Surrogate-model predictions

wurtzite GaN [P63mc], Se on N's site next to interstitial F; estimated DFT-HSE06 (remark: shallow levels aren't counted); transition level above valence band (+2/0): 0.23 eV
beta-trisilicon tetranitride, complex of phosphorus replacing silicon and vanadium in an interstitial position; estimated DFT-HSE06 (remark: shallow levels aren't counted); transition level above valence band (0/-1): 3.77 eV
monoclinic zirconium(IV) oxide [#14], complex of beryllium replacing zirconium and nitrogen replacing oxygen; ML-estimated DFT-HSE06 (remark: shallow levels aren't counted); transition level above valence band (+5/+3): 0.99 eV
monoclinic hafnium(IV) oxide [#14], complex of nitrogen in an interstitial position and nickel in an interstitial position; ML-predicted DFT-HSE06 (remark: shallow levels aren't counted); transition level above valence band (-2/-3): 4.08 eV
diamond (carbon), complex of a substitutional bismuth atom and manganese in an interstitial position; ML-predicted DFT-HSE06 (remark: shallow levels aren't counted); transition level above valence band (0/-1): 4.95 eV
α-Al2O3 [R-3c], N on O's site next to interstitial Cr; surrogate DFT-HSE06 (remark: shallow levels aren't counted); transition level above valence band (-1/-2): 7.97 eV
alpha-quartz silicon(IV) oxide, complex of strontium replacing silicon and copper in an interstitial position; estimated DFT-HSE06 (remark: shallow levels aren't counted); transition level above valence band (+1/0): 2.39 eV
ordered Hf0.5Zr0.5O2 [#7], complex of selenium replacing oxygen and hydrogen in an interstitial position, ordered alloy; surrogate DFT-HSE06 (remark: shallow levels aren't counted); transition level above valence band (+1/-1): 3.91 eV
elemental silicon, complex of lithium in an interstitial position and lithium in an interstitial position; surrogate DFT-HSE06 (remark: shallow levels aren't counted); transition level above valence band (+2/0): 0.96 eV
h-BN [P63/mmc], Cu on B's site next to La on B's site; estimated DFT-HSE06 (remark: shallow levels aren't counted); transition level above valence band (-1/-2): 3.5 eV
zinc monoxide, complex of copper replacing zinc and hafnium replacing zinc; surrogate DFT-HSE06 (remark: shallow levels aren't counted); transition level above valence band (+2/+1): 1.87 eV
aluminium nitride, complex of carbon replacing aluminum and zinc replacing aluminum; ML-estimated DFT-HSE06 (remark: shallow levels aren't counted); transition level above valence band (-3/-4): 5.59 eV
rhombohedral lanthanum aluminium oxide [#167], complex of sodium replacing aluminum and niobium replacing lanthanum; surrogate DFT-HSE06 (remark: shallow levels aren't counted); transition level above valence band (0/-1): 3.47 eV
MgO [Fm-3m], Ag on Mg's site next to Zr on Mg's site; estimated DFT-HSE06 (remark: shallow levels aren't counted); transition level above valence band (+1/0): 5.14 eV
CaF2 [Fm-3m], Y on Ca's site next to interstitial Ni; ML-estimated DFT-HSE06 (remark: shallow levels aren't counted); transition level above valence band (0/-1): 9.08 eV
4H-carborundum [#186], complex of calcium replacing carbon and nitrogen replacing carbon; estimated DFT-HSE06 (remark: shallow levels aren't counted); transition level above valence band (+3/+2): 0.34 eV